Estimated by a model fitted to DFT

crystal & system & method & migration barrier [eV] \\
\hline
SnO2 & diffusing Lu interstitials [+3], rutile & ML-estimated r2SCAN & 1.37 \\